Formula	Symmetry	Theory	Result
russellite bismuth tungstate	-	ML-r2SCAN	hole effective mass 3.6 m_e
orthorhombic Cr2S2BrCl	Pmm2, #25	ML-r2SCAN+rVV10	hole effective mass 0.78 m_e
Pt5W4Se6O40	P21/c	ML-r2SCAN+rVV10	hole effective mass 7.4 m_e
triclinic YU3Tl4In8I24	P1, #1	ML-r2SCAN+rVV10	hole effective mass 7.0 m_e
cubic SrLaReH6	F-43m, #216	ML-r2SCAN	hole effective mass 8.0 m_e
BaAg2SiTe3S	Cm	ML-r2SCAN+rVV10	hole effective mass 0.38 m_e
Rb2MgTe2	P213	ML-r2SCAN+rVV10	hole effective mass 4.0 m_e
rhombohedral LiAlCr4Se8	R3, #146	ML-r2SCAN	hole effective mass 2.13 m_e
orthorhombic BaCd2Te3	Pmn2_1, #31	ML-r2SCAN+rVV10	hole effective mass 0.74 m_e
triclinic (C12H14Ni2)Br2	P-1, #2	ML-r2SCAN+rVV10	hole effective mass 8.2 m_e
orthorhombic Rb2TeS2	Cmc2_1, #36	ML-r2SCAN+rVV10	hole effective mass 1.85 m_e
triclinic C13H10CuN2O6	P-1, #2	ML-r2SCAN+rVV10	hole effective mass 17.1 m_e
monoclinic Rb2KAlF6	P2_1/c, #14	ML-r2SCAN	hole effective mass 28.8 m_e
Y3WN5	I-43d	ML-r2SCAN, averaged at 300 K, over all directions	average effective mass of holes 1.38 m_e
monoclinic Zr5TiMo12O47Se	Cm, #8	ML-r2SCAN+rVV10	hole effective mass 9.7 m_e
triclinic Ca9Al4Bi2S12O9	P1, #1	ML-r2SCAN	hole effective mass 2.61 m_e
monoclinic Na4YSbO6	C2, #5	ML-r2SCAN	hole effective mass 8.2 m_e
C10H4I4N2O2	C2/c	ML-r2SCAN+rVV10	hole effective mass 3.13 m_e
monoclinic Rb2Zr3Al2Ge3O16	Cm, #8	ML-r2SCAN	hole effective mass 7.2 m_e
KTlGa2Te3	C2/m	ML-r2SCAN+rVV10	hole effective mass 0.54 m_e
C8H14O10S2	P21	ML-r2SCAN+rVV10	hole effective mass 8.8 m_e
monoclinic La4LuSc2AlO12	P2_1/c, #14	ML-r2SCAN	hole effective mass 2.60 m_e
triclinic RbTiBr3	P-1, #2	ML-r2SCAN+U+rVV10	hole effective mass 11.3 m_e
Rb2Cu5Si4O14	P-1	ML-r2SCAN	hole effective mass 13.6 m_e